Surrogate-model predictions for known or invented materials (not first-principles results):

1. CaSiN₂ in I-42d, vacancy on the N sublattice (VN): ML-DD-RSH-CAM (remark: further charges may be stable) transition level ε(0/-) measured from the VBM 4.24 eV
2. YTiO₃Br(100) slab in C2/m: ML-DFT (PBEsol) ionization potential 7.65 eV
3. U₃Nb₂Ge₂Ir₆Ru₅ in P1: ML-DFT (r2SCAN) modulus of elasticity in shear 86 GPa
4. Zn-Si-W-O glass (cation ratio Zn:Si:W = 62:23:15): ML-r²SCAN+rVV10 (remark: a learned potential made the glass) mass density 5.06 g/cc
5. In0.625Ga0.375P/Si0.3125Ge0.6875 on InP(001): ML-HSE06 + spin-orbit coupling (remark: this method failed a lab check) valence band lineup (In₀.₆₂₅Ga₀.₃₇₅P measured from Si₀.₃₁₂₅Ge₀.₆₈₇₅) -0.72 eV
6. Zn₅Ag₅Ru₄ in P4₁2₁2: ML-DFT (r2SCAN) resistivity ρ at 300 K 30.0 micro-ohm cm
7. Ti₁₂VFe₂Co₂Ir in Cm: ML-DFT (r2SCAN) bare plasma frequency ω_pl 1.87 eV
8. 6H-SiC(000-1)/Mn₂Ga₅ interface: ML-r²SCAN with HSE06 band edges (remark: this method failed a lab check) Schottky barrier height for electrons 1.68 eV
9. Ba₃RuP₃ in P1, (P_Ru + Ru_P) defect complex, charge: 0: ML-DFT (r2SCAN) site-exchange energy for two neighboring atoms 2.04 eV
10. UZn2Si2 in P4/nmm: ML-DFT (r2SCAN) bare plasma frequency ω_pl 2.89 eV
11. Y5Ir in P-62m, (10-10) surface: ML-DFT (r2SCAN) electron work function 3.02 eV
12. BaCdLaF₇ in C2/c: ML-hybrid DFT (HSE06) predicted E_g 7.27 eV
13. CrZnO4 in I41/amd: ML-r²SCAN, quasi-harmonic to first order r²SCAN orientation-averaged coefficient of linear thermal expansion at 300 K 10.1 ppm/°C
14. Ni₅Mo₃W₂S₈O₁₂ in P2/c: ML-r²SCAN+U and HSE06 electronic contribution to the dielectric constant 6.08
15. monolayer phosphorene on VSe2: ML-r²SCAN+rVV10 with HSE06 band edges (remark: this method failed a lab check) Schottky barrier height for electrons 1.17 eV
16. C in Fd-3m, Al on C's site: ML-hybrid DFT (HSE06) (remark: further charges may be stable) transition level ε(+/0) measured from the VBM 0.24 eV